Estimates for ideal, clean interfaces

[ML-predicted r2SCAN+rVV10] F-43m GaN(110) on P-4m2 Ga2AsP(112) [zincblende (110)]: ideal work of separation (W_sep) = 1.79 J m⁻²
[ML-predicted r2SCAN+rVV10] NiB(111) on Pd(111): ideal work of separation (W_sep) = 4.11 J m⁻²
[ML-predicted r2SCAN+rVV10] Fd-3m TiW(111) [bcc (111)] on P-3m1 CaCd2Sb2(0001) (remark: this method failed a lab check: work of separation): ideal work of separation (W_sep) = 2.61 J m⁻²
[ML-predicted r2SCAN+rVV10] NiMnSb(111) on CaO2H2(0001) (remark: this method failed a lab check: work of separation): ideal work of separation (W_sep) = 1.03 J m⁻²
[ML-predicted r2SCAN+rVV10] Pt(001) in contact with VSi-terminated V3Si(001) (A15 structure) (remark: this method has passed no lab check, and failed one on pairs that react): separation work = 5.32 J m⁻²
[ML-predicted r2SCAN+rVV10] BaI2(001) on InSe(0001) [P-6m2]: ideal work of separation (W_sep) = 0.2 J m⁻²
[ML-predicted r2SCAN+rVV10] Cu(100) on Ca2AsI(0001) (remark: this method failed a lab check: work of separation): ideal work of separation (W_sep) = 0.4 J m⁻²
[ML-predicted r2SCAN+rVV10] LuIr2(111) on ZnSiN2(100) (remark: this method failed a lab check: work of separation): ideal work of separation (W_sep) = 2.8 J m⁻²
[ML-predicted r2SCAN+rVV10] Bi2Se3(0001) on BP(111)B: ideal work of separation (W_sep) = 0.32 J m⁻²
[ML-predicted r2SCAN+rVV10] Nb(110) in contact with LaB6(111) (calcium hexaboride structure) (remark: this method has passed no lab check, and failed one on pairs that react): separation work = 3.44 J m⁻²
[ML-predicted r2SCAN+rVV10] Pd(111) on KO(111) (remark: this method failed a lab check: work of separation): ideal work of separation (W_sep) = 0.65 J m⁻²
[ML-predicted r2SCAN+rVV10] V2B3(010) on K(110): ideal work of separation (W_sep) = 0.71 J m⁻²
[ML-predicted r2SCAN+rVV10] P-3m1 Ba5Nb4O15(0001) on R-3m CdCl2(0001): ideal work of separation (W_sep) = 0.28 J m⁻²
[ML-predicted r2SCAN+rVV10] I-42d CuGaSe2(110) on Fm-3m Na2O(110): ideal work of separation (W_sep) = 1.34 J m⁻²
[ML-predicted r2SCAN+rVV10] P-3m1 Rb2PtC2(10-10) on Pnma NaMgF3(010): ideal work of separation (W_sep) = 0.33 J m⁻²
[ML-predicted r2SCAN+rVV10] LaPb3(111) on trigonal La2O3(0001) (remark: this method failed a lab check: work of separation): ideal work of separation (W_sep) = 0.91 J m⁻²
[ML-predicted r2SCAN+rVV10] Fm-3m HgPo(100) on F-43m ScAuSn(100) (remark: this method failed a lab check: work of separation): ideal work of separation (W_sep) = 1.69 J m⁻²
[ML-predicted r2SCAN+rVV10] P-6m2 MoC(10-10) on Pnnm RuAs2(101) (remark: this method failed a lab check: work of separation): ideal work of separation (W_sep) = 3.36 J m⁻²
[ML-predicted r2SCAN+rVV10] CuAl(11-2) on Ni(110): ideal work of separation (W_sep) = 4.15 J m⁻²
[ML-predicted r2SCAN+rVV10] I-4 Zr3Te(110) on F-43m ZnS(100) (remark: this method failed a lab check: work of separation): ideal work of separation (W_sep) = 3.21 J m⁻²
[ML-predicted r2SCAN+rVV10] Nb3Au(111) on Rb2SnCl6(111) (remark: this method failed a lab check: work of separation): ideal work of separation (W_sep) = 1.77 J m⁻²
[ML-predicted r2SCAN+rVV10] SrNb4O6(001) on AuSn4(010): ideal work of separation (W_sep) = 0.97 J m⁻²
[ML-predicted r2SCAN+rVV10] I4/mmm Sr3Ti2O7(001) on P4mm BaTiO3(100): ideal work of separation (W_sep) = 2.97 J m⁻²
[ML-predicted r2SCAN+rVV10] Pm-3m LuPd(110) on P63/mmc CrSb(0001): ideal work of separation (W_sep) = 2.09 J m⁻²